Calculated results with some random noise added

## α-GaN, C–Cd complex (C_{N}–Cd_{Ga})
approximate HSE06 results
pair binding energy (C_{N}¹⁺ + Cd_{Ga}¹⁺ -> (C_{N}-Cd_{Ga})²⁺, positive means attraction): 2.96 eV

## diamond cubic Si (Fd-3m), Ge on Si's site next to interstitial Cl
approximate HSE06 results
pair binding energy (Ge_{Si}⁰ + Clᵢ⁰ -> (Ge_{Si}-Clᵢ)⁰, positive means attraction): 0.11 eV

## C (Fd3̄m), Al–H complex (Al_{C}–Hᵢ)
approximate HSE06 results
pair binding energy (n-type limit, EF = Ec, positive means attraction): -1.38 eV

## ferroelectric orthorhombic HfO₂, F–La complex (F_{O}–La_{Hf})
approximate HSE06 results
charge-state transition level (0/2-) referenced to the VBM: 5.7 eV

## anatase TiO₂ (I4₁/amd), oxygen divacancy (Vac_{O}–Vac_{O})
approximate HSE06 results
pair binding energy (Vac_{O}²⁺ + Vac_{O}²⁺ -> (Vac_{O}-Vac_{O})⁴⁺, positive means attraction): -0.59 eV

## zinc-blende GaAs, Cu–Se complex (Cu_{Ga}–Se_{As})
approximate HSE06 results
charge-state transition level (0/1-) under the CBM: 0.62 eV

## h-BN (P6₃/mmc), Be–vacancy complex (Be_{B}–Vac_{B})
approximate HSE06 results
remark: Be_B–v_B(0) can rearrange into a lower defect; Be_B–v_B(0) has rearranged away from the named sites; Be_B–v_B can rearrange into a lower defect
charge-state transition level (0/1-) referenced to the VBM: 2.17 eV

## 4H-SiC, S–S complex (S_{C}–S_{C})
approximate HSE06 results
pair binding energy (S_{C}¹⁺ + S_{C}²⁺ -> (S_{C}-S_{C})³⁺, positive means attraction): -1.09 eV

## sapphire (Al₂O₃), C–Zn complex (C_{Al}–Zn_{Al})
approximate HSE06 results
pair binding energy (C_{Al}¹⁺ + Zn_{Al}¹⁻ -> (C_{Al}-Zn_{Al})⁰, positive means attraction): 0.97 eV

## monoclinic ZrO₂, H–H complex (Hᵢ–Hᵢ)
approximate HSE06 results
charge-state transition level (2+/0) referenced to the VBM: 3.67 eV

## zinc-blende InP (F4̄3m), interstitial Na (Naᵢ) diffusion, +1 charge state
approximate r2SCAN results
migration barrier in all three dimensions: 0.56 eV

## β-Ga₂O₃ (C2/m), In–H complex (In_{Ga}–Hᵢ)
approximate HSE06 results
pair binding energy (Fermi level at the host's own trapped hole's level, positive means attraction): 0.07 eV

## orthorhombic YF₃ (Pnma), interstitial Ru (Ruᵢ) diffusion, +1 charge state, unpaired electrons: 1
approximate r2SCAN results
migration energy barrier along the [0 1 0] direction: 1.86 eV

## 2H-WS2 (P63/mmc), Cl on S's site next to Re on W's site
approximate HSE06 results
remark: the donor level of Re_W is probably too deep
pair binding energy (neutral pair from neutral constituents, positive means attraction): 0.58 eV

## wurtzite ZnO (P6₃mc), N–Li complex (N_{O}–Liᵢ)
approximate HSE06 results
remark: N_O–Li_i(+4) may not be converged; the host may rearrange around N_O(+3)
pair binding energy (N_{O}³⁺ + Liᵢ¹⁺ -> (N_{O}-Liᵢ)⁴⁺, positive means attraction): -0.9 eV

## beta-Si₃N₄, Mg–Ti complex (Mg_{Si}–Ti_{Si})
approximate HSE06 results
remark: some electrons of Mg_Si–Ti_Si(-3) may be the host's own
pair binding energy (Mg_{Si}²⁻ + Ti_{Si}¹⁻ -> (Mg_{Si}-Ti_{Si})³⁻, positive means attraction): -1.29 eV